Estimates, from a fitted model

# ML-estimated thermal conductivity κ [W/(m K)]; ML-estimated melting point [K]; ML-estimated Debye temperature Θ_D [K]
Ge2PdSe6 4.58 887 180
CuCo0.27Sn1.73S4 1.19 1041 280
LiO8Te2Yb 4.14 1490 400
Ti5Se8 1.77 1606 290
RbNi1.3Rh0.7S2 4.02 1304 220
InRbTe2 0.94 1044 140
Zn0.92Ni0.08 65 856 330
Cs2Li2Ga10O17 3.45 1675 400
Ce2Ru7P4 5.2 1877 370
BaGa2GeSe5.7S0.3 0.62 1148 210
Ga5Tl3SrTe10 0.478 1003 150
Zr1.12Ir0.9702Au0.0098Sb0.9 8.2 2117 290
MnSrBaSe2O8 1.51 1280 310
Fe1.97Mn0.03SiO4 2.95 1605 510
Sc1.24Yb0.76Si2O7 5.1 2153 580
BiMgRb 2.57 1053 190